# A fitted model's guesses for known or invented materials (not calculations)

## CuNi₂Au (Cmc2₁)
ML-r2SCAN meta-GGA results
bulk elastic modulus: 175 GPa